compound & theory & remark & estimated optical band gap (Tauc) [eV] \\
\hline
amorphous Ge$_{45}$As$_{20}$Se$_{35}$ & ML-r2SCAN with HSE06's shift & a learned potential made the glass; this method failed a lab check & 0.7 \\
amorphous La$_{32}$Si$_{16}$Te$_{43}$Se$_9$ & ML-r2SCAN with HSE06's shift & a learned potential made the glass; this method failed a lab check & 1.8 \\
amorphous 49.1HfO$_2$-33.9TiO$_2$-17Ta$_2$O$_5$ (mol%) & ML-r2SCAN with HSE06's shift & a learned potential made the glass; this method failed a lab check & 4.4 \\
amorphous Bi77Al20P3 oxynitride with 43% N & ML-r2SCAN with HSE06's shift & a learned potential made the glass; this method failed a lab check & 2.4 \\
amorphous 42ZrO$_2$-36SrO-22HfO$_2$ (mol%) & ML-r2SCAN with HSE06's shift & a learned potential made the glass; this method failed a lab check & 5.3 \\
amorphous Hf74Co22Al4 oxide & ML-r2SCAN with HSE06's shift & a learned potential made the glass; this method failed a lab check & 4.4 \\
amorphous Al$_{0.56}$Sc$_{0.26}$Si$_{0.18}$O$_{1.299}$N$_{0.194}$ & ML-r2SCAN with HSE06's shift & a learned potential made the glass; this method failed a lab check & 5.1 \\
amorphous As$_{23}$Ge$_{36}$Se$_{41}$ & ML-r2SCAN with HSE06's shift & a learned potential made the glass; this method failed a lab check & 1.0 \\